# Learned estimates of DFT results (not simulated directly)

crystal & space group & system & method & remark & result \\
\hline
ScFeSb & F-43m, #216 & - & ML-r2SCAN+rVV10 & - & largest atomic moment 2.5 μB \\
BeGa2Si2O8 & I41/acd & - & ML-r²SCAN & - & birefringence 0.00 \\
Pt$_{4}$Ni$_{3}$ (001) surface & Immm, #71 & - & ML-r²SCAN & - & tensile surface stress averaged over directions 2.1 N/m \\
LaAgBa$_{2}$Al$_{2}$ & P-3m1, #164 & - & ML-r²SCAN & - & lowest plasma frequency 1.9 eV \\
NZP-type NaZr$_{2}$(AsO$_{4}$)$_{3}$ & - & - & ML-r²SCAN & - & hydrostatic bulk modulus 79 GPa \\
RbLiThSe$_{3}$ & Cmcm, #63 & - & ML-r2SCAN+rVV10 & - & highest longitudinal phonon frequency at gamma 380 cm-1 \\
CaBe$_{5}$P$_{4}$ & P2$_{1}$/c, #14 & - & ML-r²SCAN & - & strongest infrared line's intensity 1596 km/mol \\
CeYPdSe3 & Cmcm & (130) surface & ML-r²SCAN & - & tensile surface stress averaged over directions 1.3 N/m \\
EuCr$_{3}$(BO$_{3}$)$_{4}$ & R32, #155 & - & ML-r2SCAN+U & - & electron density of states mass 10 m_e \\
RhGa$_{2}$Ge & Cmcm, #63 & - & ML-r²SCAN & - & Debye temperature 297 K \\
GeScCr$_{2}$Ta$_{6}$ & R3, #146 & - & ML-r²SCAN & - & rms Fermi velocity 2.0 ×10⁵ m/s \\
Tl$_{2}$UZr$_{2}$Se$_{6}$ & C2/m, #12 & - & ML-r2SCAN+rVV10 & - & cohesive energy 4.8 eV/atom \\
Na$_{2}$Ti(NO$_{3}$)$_{6}$ & P2$_{1}$/c, #14 & - & ML-r²SCAN & - & elastic constant (C66) 7 GPa \\
Sc$_{10}$Al$_{3}$Sb$_{3}$ & P-62m, #189 & - & ML-PBEsol & - & states at Fermi level 0.7 per eV per atom \\
TaCoCuGa & F-43m, #216 & - & ML-r²SCAN & - & interband ε2 (2 eV) 22 \\
Fr$_{3}$Cs$_{6}$K$_{2}$RbCl$_{4}$F$_{8}$ & R3c, #161 & - & ML-r2SCAN+rVV10 & - & estimated band gap with spin-orbit coupling 5.1 eV \\
Ca$_{2}$Pt$_{3}$FeAl$_{4}$ & P-4m2, #115 & - & ML-r²SCAN & - & elastic constant (C12) 77 GPa \\
LaNiBi & P6$_{3}$/mmc, #194 & - & ML-r²SCAN & - & permittivity at 633 nm (ε1) 3 \\
C20H12FeN8Pd & P-1 & - & ML-r2SCAN with spin–orbit coupling & - & conduction spin splitting 0 meV \\
TiZnBi$_{3}$Sb & P4/mmm, #123 & - & ML-r²SCAN & - & Debye temperature of the mean phonon frequency 189 K \\
NiW(SeO$_{4}$)$_{2}$ & P-3m1, #164 & - & ML-r2SCAN+U & - & longitudinal sound speed 4.2 km/s \\
Ba$_{2}$ZnSi$_{2}$O$_{7}$ & P-42$_{1}$m, #113 & Sb replacing Si (Sb$_\text{Si}$), growth conditions most conducive to defect formation & ML-r2SCAN with HSE06 band edges & further charges may be stable & formation energy with Fermi level at valence band top (charge +1) -1.7 eV \\
Ti$_{4}$PdZn$_{5}$ & P4/mmm, #123 & - & ML-r²SCAN & - & width of hyperbolic range 0.00 eV \\
SrNiSb$_{3}$ & Cmcm, #63 & - & ML-r2SCAN+rVV10 & - & reflectance (550 nm) 52 % \\
monoclinic Cs2Ni2US4 & #12 & - & ML-r²SCAN & - & largest spin moment within a sphere 1.6 μB \\
BaGdF5 & C2/c & - & ML-r²SCAN & - & formation energy with spin-orbit coupling -3.8 eV/atom \\
Ca7Ge10 & R-3m & - & ML-r²SCAN & - & highest plasma frequency 2.4 eV \\
TiRuO$_{3}$ & R3c, #161 & - & ML-r²SCAN & - & largest atomic moment 0.6 μB \\
ScCa$_{2}$Au$_{3}$ & P-3m1, #164 & - & ML-r²SCAN & - & mean interband ε2 from 800 to 2500 nm 22 \\
CsKH$_{34}$C$_{14}$O$_{20}$ & C2/c, #15 & - & ML-r2SCAN+rVV10 shifted to the HSE06 gap & - & birefringence at long wavelengths 0.08 \\
CaEu$_{4}$Hf$_{3}$O$_{6}$ & I4/m, #87 & - & ML-r²SCAN & - & mean sound speed 2.9 km/s \\
Sn4Ga3Si & Pmm2 & - & ML-r²SCAN & - & interband ε2 (1.25 eV) 33 \\